Estimated by a model fitted to DFT

crystal; method; remark; ideal work of separation [J/m2]
Pd2B(101) on a TaS2(0001) substrate; surrogate r2SCAN+rVV10; -; 1.18
V(100) on a Rh2P(111) substrate; surrogate r2SCAN+rVV10; -; 3.99
Ce(111) deposited on Mo5Si3(101); surrogate r2SCAN+rVV10; this method has passed no lab check, and failed one on pairs that react; 3.41
Ta2B(101) on a TiAlN2(001) [rock salt (100)] substrate; surrogate r2SCAN+rVV10; -; 3.97